tetragonal InPd<sub>5</sub>BaP<sub>2</sub> (No. 123)
functional: ML-r2SCAN
interband ε2 (5 eV): 5.3

LaCaPd2Zn2 (P-3m1)
functional: ML-r2SCAN
colour CIELAB (L*): 81

tetragonal NiCd<sub>4</sub>Se<sub>5</sub> (No. 82)
functional: ML-GW (G0W0@r²SCAN)
estimated band gap with spin-orbit coupling: 1.0 eV

Li6MnO4 (P42/nmc)
functional: ML-HSE06
reflectance below the gap: 0.07

Mg2(OH)3F (P21/c)
functional: ML-r²SCAN+U shifted to the HSE06 gap
refractive index at long wavelengths: 1.50

BaAgMgSe3 (P21/m)
functional: ML-r2SCAN
resistivity times mean free path along worst axis: 141 ×10⁻¹⁶ Ω m²

tetragonal Ga<sub>4</sub>Pt<sub>3</sub>RhLa<sub>2</sub> (No. 115)
functional: ML-r2SCAN
mean sound speed: 2.0 km/s

GdPdGa (P-62m)
functional: ML-r2SCAN
reflectance (450 nm): 47 %

half-Heusler RuTaSb, point defect Pd<sub>Sb</sub>, at the defect's most favorable μ limit
functional: ML-r²SCAN with HSE06 band edges
remark: further charges may be stable
formation energy with Fermi level at valence band top (charge -1): 4.0 eV

monoclinic Ti<sub>2</sub>YO<sub>5</sub> (No. 9)
functional: ML-r²SCAN+U
highest longitudinal phonon frequency at gamma: 788 cm-1

grossite calcium dialuminate
functional: ML-r²SCAN shifted to the HSE06 gap
efficiency of an ideal solar cell 0.5 μm thick by direct absorption: 0 %

monoclinic InCdAgSe<sub>3</sub> (No. 8)
functional: ML-r²SCAN+rVV10 and r²SCAN
largest thickness coupling k2: 1.2 %

NbF5 (Cmc21)
functional: ML-HSE06+D3
estimated least direct gap: 7.1 eV

monoclinic Ag<sub>2</sub>Ni<sub>3</sub>P<sub>2</sub>O<sub>10</sub>H<sub>2</sub> (No. 12)
functional: ML-r²SCAN+U
Debye temperature: 419 K

Sr6AgGa5 (Cmmm)
functional: ML-r2SCAN
sunlight absorbed by an opaque piece: 33 %

monoclinic Sr<sub>2</sub>B<sub>2</sub>N<sub>3</sub>I (No. 4)
functional: ML-r²SCAN+rVV10
Debye temperature of the mean phonon frequency: 887 K

cubic Rh<sub>4</sub>YB (No. 216)
functional: ML-r2SCAN
states at Fermi level with spin-orbit coupling: 0.8 per eV per atom

tetragonal Ba<sub>11</sub>C<sub>2</sub>N<sub>10</sub> (No. 136)
functional: ML-r2SCAN
reflectance below the gap: 0.18

Ac3BiS3 (Cc)
functional: ML-HSE06
estimated least direct gap: 1.3 eV

monoclinic CsSbGeO<sub>5</sub> (No. 15)
functional: ML-r²SCAN+U shifted to the HSE06 gap
direct absorption at 589 nm: 0 per μm

monoclinic RbFr<sub>3</sub>F<sub>4</sub> (No. 5)
functional: ML-r²SCAN shifted to the HSE06 gap
Abbe number: 68

monoclinic BeZnMgO<sub>3</sub> (No. 9)
functional: ML-r²SCAN shifted to the HSE06 gap
estimated onset above band gap: 0.05 eV

film of Ti<sub>3</sub>AlN(100) [Pm-3m] on BaAgP(10-10) [P6<sub>3</sub>/mmc]
functional: ML-r²SCAN+rVV10 with HSE06 band edges
remark: this method failed a lab check
hole barrier: 0.3 eV

orthorhombic HgCaGeSe<sub>4</sub> (No. 40)
functional: ML-r²SCAN and r²SCAN+rVV10
highest polar longitudinal frequency: 313 cm-1